Rough figures, taken from calculations and perturbed at random.

For the binding energy Eb for N_O⁺¹ + Si_Ge⁰ -> (N_O-Si_Ge)⁺¹ (energy cost of separating the pair) for a nitrogen-on-oxygen substitution next to a silicon-on-germanium substitution in hexagonal GeO₂, the approximate r²SCAN value is about -0.1 eV.
For Mg on Ga's site next to Si on As's site in zinc-blende GaAs (F-43m), the binding energy Eb for Mg_Ga⁻¹ + Si_As⁻¹ -> (Mg_Ga-Si_As)⁻² (energy cost of separating the pair) expected from approximate r²SCAN is -0.92 eV.
System: a germanium-on-lanthanum substitution next to a native oxygen interstitial in hexagonal La₂O₃ (No. 164) (remark: the host may rearrange around O_i(+2)); functional: approximate HSE06; binding energy Eb for Fermi level at the host's own trapped hole's level (energy cost of separating the pair): 0.18 eV.
At the approximate r²SCAN level, the binding energy Eb for N_O⁰ + Zn_Ga⁻¹ -> (N_O-Zn_Ga)⁻¹ (energy cost of separating the pair) for a nitrogen-on-oxygen substitution next to a zinc antisite on the gallium site in ZnGaInO₄ (No. 10, modeled as an ordered alloy) is about -0.14 eV.
Checked the approximate HSE06 binding energy Eb for N_O⁰ + V_In⁻³ -> (N_O-V_In)⁻³ (energy cost of separating the pair) for a nitrogen-on-oxygen substitution next to an indium-site vacancy in ZnGaInO₄ (No. 10, modeled as an ordered alloy) and got about -0.1 eV.
Note on a barium-on-hafnium substitution next to a carbon-on-oxygen substitution in monoclinic HfO₂ (No. 14): binding energy Eb for Ba_Hf⁻² + C_O⁺⁴ -> (Ba_Hf-C_O)⁺² (energy cost of separating the pair) with approximate HSE06 is 3.5 eV.
The binding energy Eb for N_O⁻¹ + Liᵢ⁺¹ -> (N_O-Liᵢ)⁰ (energy cost of separating the pair) obtained with approximate HSE06 for a nitrogen-on-oxygen substitution next to lithium in an interstitial position in baddeleyite-type HfO₂ is about 0.05 eV.
Going by approximate HSE06, the binding energy Eb for Al_Si⁻¹ + V_N⁺¹ -> (Al_Si-V_N)⁰ (energy cost of separating the pair) for Al on Si's site next to a vacancy of N in β-Si3N4 (P63/m) should be 1.37 eV.
With approximate HSE06, the binding energy Eb for Sr_Hf⁻² + Ta_Hf⁻⁴ -> (Sr_Hf-Ta_Hf)⁻⁶ (energy cost of separating the pair) for a strontium-on-hafnium substitution next to a tantalum-on-hafnium substitution in polar orthorhombic HfO₂ (No. 29) (remark: some electrons of Sr_Hf–Ta_Hf(-6) may be the host's own; Sr_Hf–Ta_Hf(-6) may not be converged; some electrons of Ta_Hf(-4) may be the host's own) is -0.65 eV.
Using approximate r²SCAN, we find that the binding energy Eb for O_N⁰ + V_N⁻¹ -> (O_N-V_N)⁻¹ (energy cost of separating the pair) for an oxygen-on-nitrogen substitution next to a nitrogen-site vacancy in wurtzite AlN (No. 186) is 1.82 eV.
For the binding energy Eb for Se_P⁺¹ + Si_In⁺¹ -> (Se_P-Si_In)⁺² (energy cost of separating the pair) for a selenium-on-phosphorus substitution next to a silicon-on-indium substitution in zinc-blende InP (No. 216), the approximate r²SCAN value is -0.3 eV.
The approximate HSE06 prediction for the binding energy Eb for Al_Si⁻¹ + V_Si⁺¹ -> (Al_Si-V_Si)⁰ (energy cost of separating the pair) of the aluminum–vacancy pair in diamond cubic Si is about 2.00 eV.
Modelling N on O's site next to O on N's site in Si2N2O (Cmc21) with approximate HSE06, one finds that the binding energy Eb for N_O⁻¹ + O_N⁻¹ -> (N_O-O_N)⁻² (energy cost of separating the pair) is about 0.22 eV.
In this work, the binding energy Eb for Al_Hf⁻¹ + Hᵢ⁺¹ -> (Al_Hf-Hᵢ)⁰ (energy cost of separating the pair) for an aluminum-on-hafnium substitution next to hydrogen in an interstitial position in ordered Hf₀.₅Zr₀.₅O₂ (No. 7, modeled as an ordered alloy) at the approximate PBE0 level is 1.07 eV.
We report the approximate r²SCAN binding energy Eb for Si_C⁺¹ + Oᵢ⁺¹ -> (Si_C-Oᵢ)⁺² (energy cost of separating the pair) for a silicon antisite on the carbon site next to oxygen in an interstitial position in 4H-SiC as about 2.46 eV.
Our approximate HSE06 estimate of the binding energy Eb for F_O⁺¹ + W_Hf⁰ -> (F_O-W_Hf)⁺¹ (energy cost of separating the pair) for a fluorine-on-oxygen substitution next to a tungsten-on-hafnium substitution in ordered Hf₀.₅Zr₀.₅O₂ (No. 7, modeled as an ordered alloy) is about -0.07 eV.
